Ca2AgZn4Ge3 (P-4m2)
functional: ML-r2SCAN
absorption cross section per particle volume (C_abs/V) for a small sphere immersed in water, 400 to 700 nm: 11.3 μm²/μm³

Zr4Rh5Ir (P3m1)
functional: ML-r2SCAN
DOS at the Fermi level: 0.467 per eV per atom

Fe8InSi2 (Immm)
functional: ML-r2SCAN
product of resistivity and electron mean free path along the least favourable axis: 17.4 ×10⁻¹⁶ Ω m²

VW3B4 (Pmm2)
functional: ML-r2SCAN
spectral extent of optical hyperbolicity: 0.000 eV

ZrRh3Ga2 (P4/mmm)
functional: ML-r2SCAN
C11: 311 GPa

Pd3Bi4 (C2/m)
functional: ML-r2SCAN
perceptual lightness L*: 85.9

CuB10N4H4S4Cl2 (P-1)
functional: ML-HSE06
optical index n: 1.89

Mg5Pt5Sb (P3m1)
functional: ML-r2SCAN+rVV10
smallest eigenvalue of the unscreened plasma frequency tensor: 3.08 eV

Rb4SbCuSi2 (I-4)
functional: ML-r2SCAN+rVV10
net magnetization: 0.000 μB per atom

P8Au (I4/mmm)
functional: ML-r2SCAN
formation energy per atom including spin-orbit coupling: 0.05 eV per atom

Ti4Mn3Fe (P4/mmm)
functional: ML-r2SCAN
unscreened plasma energy of the conduction electrons: 4.40 eV

CsLi2TcO4 (I-42m)
functional: ML-r2SCAN
electron effective mass in the ab plane: 2.79 m0